Crystal, Space group, Method, Static dielectric constant ε0
TiCd₂Ga₂Fe₂O₁₀, "C2/c, no. 15", ML-HSE, 21